Machine-learning estimates, not calculations

At the ML-estimated hybrid DFT (HSE06) level, F on O's site next to P on Hf's site in monoclinic HfO2 [P21/c] shows a binding energy (positive if they attract) (Fermi level at the host's own trapped hole's level) of 0.23 eV. According to ML-predicted hybrid DFT (HSE06), In on C's site next to interstitial N in 4H-SiC [P63mc] has a binding energy (positive if they attract) (between neutral defects) of 1.02 eV.